Estimates from a network trained on simulations for possibly hypothetical materials

Within ML-DFT-r2SCAN, La3MgZn4 (R-3m, rhombohedral) is found to have an estimated band gap with spin-orbit coupling of 0.00 eV. Within ML-DFT-r2SCAN, La2AlSi3 (Pmm2) is found to have an interband ε2 (0.75 eV) of 48.0. Zr4Cr3Ni9Ir24 (P21, monoclinic) was studied in ML-DFT-r2SCAN, where its elastic constant (C11) equals 484 GPa. BaCoLaGa2 (P4/mmm) was studied in ML-DFT-r2SCAN, where its volume equals 26.1 Å³/atom. Within ML-DFT-r2SCAN, AcPdAl (P63/mmc, hexagonal) is found to have a volume of 25.1 Å³/atom. In3Cu2Zn (P-3m1) was studied in ML-DFT-r2SCAN, where its hydrostatic bulk modulus equals 71 GPa. Within ML-r²SCAN+U, YCrTiO5 (C2) is found to have a largest atomic moment of 2.38 μB. RbTb2Ag3S5 (Cmcm, orthorhombic) was studied in ML-r²SCAN+rVV10, where its hole density of states mass equals 1.07 m_e.